Formula  Space group  Case  Theory  Result
Cd₂SnBr₆  No. 162  -  ML-r2SCAN+rVV10  energy separation to the next conduction band 0.70 eV
Al2OI3  P21/c  -  ML-r2SCAN+SOC  linear spin-splitting coefficient of the conduction band 0.0000 eV Å
RbRaVO4  P21/m  -  ML-r2SCAN shifted to the HSE06 gap  birefringence (λ = 589 nm) 0.053
GeSiSb  No. 4  at 300 kelvin  ML-r2SCAN+rVV10  four-phonon scattering as a percentage of all scattering of heat-carrying phonons 7.1